Estimated by a model fitted to DFT

At the ML-predicted HSE06 level, substitutional Fe on the Si sublattice paired with a K interstitial in alpha-quartz SiO2 shows a binding energy (positive if they attract) (Fe_Si(0) + K_i(+1) → Fe_Si–K_i(+1)) of 0.38 eV.
At the ML-HSE06 level, the K_i defect as a nearest neighbour of the Cu_i defect in rutile SnO2 (P42/mnm) shows a binding energy (positive if they attract) (Fermi level at mid-gap) of -0.3 eV.